Rough figures, taken from calculations and perturbed at random

Within approximate HSE06, the As_N-Mn_Ga complex in wurtzite GaN is found to have a fixed-charge binding energy for As_N(0) + Mn_Ga(+1) → As_N–Mn_Ga(+1) of 1.45 eV.

Ca on Al's site next to interstitial Cu in alpha-Al2O3 was studied in approximate HSE06, where its binding energy (attraction positive) for Ca_Al(-1) + Cu_i(+2) → Ca_Al–Cu_i(+1) equals 1.05 eV.

A complex of tantalum substituting for hafnium and a hydrogen interstitial in HfO2 (space group Pca21) was studied in approximate HSE06, where its binding energy (positive if they attract) (Ta_Hf(-2) + H_i(-1) → Ta_Hf–H_i(-3)) equals 0.29 eV.

A complex of titanium substituting for aluminum and zirconium on the aluminum site in wurtzite AlN was studied in approximate HSE06, where its fixed-charge binding energy (q = -2) equals 0.84 eV.